# Values estimated by a neural network for known or invented materials (not simulated directly)

ML-r2SCAN+rVV10 on a learned potential's paths gives Sr migration by the vacancy mechanism in Sr3SiO (space group Pnma) (charge: 2, path: the easiest) a diffusion barrier of 0.5 eV. ML-HSE06 on a learned potential's paths predicts that Zn vacancy diffusion in trizinc diborate (Zn₃(BO₃)₂) (space group Pnnm) (ion charge: 2, path: the easiest) has a diffusion barrier of 0.7 eV. ML-r2SCAN on a learned potential's paths predicts that O interstitial migration in gallium(II) oxide (GaO) (space group P6̄2m) (path: the easiest) has a diffusion barrier of 1.1 eV. ML-r2SCAN on a learned potential's paths gives Ca vacancy diffusion in CaScBO₄ (space group Pnma) (ion charge: 2, path: the easiest) a diffusion barrier of 1.4 eV. ML-r2SCAN on a learned potential's paths predicts that Si migration by the interstitial mechanism in Cu2GeSi3 (space group C2221) (path: the easiest) has a diffusion barrier of 0.4 eV. ML-r2SCAN on a learned potential's paths predicts that C interstitial migration in C₆H₅CuOS (space group P2₁2₁2₁) (ion charge: 2, path: the easiest) has a diffusion barrier of 0.6 eV. ML-r2SCAN+rVV10 on a learned potential's paths gives Mg vacancy diffusion in magnesium selenide (MgSe) (space group P6₃mc) (ion charge: 2, path: the easiest) a diffusion barrier of 0.7 eV. ML-r2SCAN on a learned potential's paths predicts that Rh interstitial migration in Mg₃Rh₄Pd (space group P4/mmm) (path: the easiest) has a diffusion barrier of 0.3 eV. ML-r2SCAN on a learned potential's paths gives O vacancy diffusion in Ra₅Nb₄O₁₅ (space group P3̄m1) (ion charge: -2, path: the easiest) a diffusion barrier of 1.1 eV. ML-r2SCAN on a learned potential's paths gives vanadium vacancy diffusion in CaV₄S₈ (space group Cm) (ion charge: 2, path: the easiest) a diffusion barrier of 1.3 eV. ML-r2SCAN on a learned potential's paths predicts that vanadium vacancy diffusion in Ti₃V₂Si₃ (space group P6₃/mcm) (path: the easiest) has a diffusion barrier of 2.0 eV. ML-r2SCAN on a learned potential's paths predicts that Ni interstitial migration in NiMn (space group P4/mmm) (path: the easiest) has a diffusion barrier of 0.3 eV. ML-r2SCAN on a learned potential's paths predicts that O migration by the vacancy mechanism in La3AgO5 (space group Pnma) (charge: -2, path: the easiest) has a diffusion barrier of 0.7 eV. ML-r2SCAN+U on a learned potential's paths predicts that Cu interstitial migration in copper(II) titanate (CuTiO₃) (space group R3̄) (ion charge: 2, path: the easiest) has a diffusion barrier of 0.8 eV. ML-HSE06 on a learned potential's paths gives Cu vacancy diffusion in copper metagermanate (CuGeO₃) (space group P1̄) (ion charge: 2, path: the easiest) a diffusion barrier of 1.5 eV. ML-HSE06 on a learned potential's paths predicts that S vacancy diffusion in C₁₁H₁₇N₅S₂ (space group P1̄) (ion charge: 3, path: the easiest) has a diffusion barrier of 0.9 eV.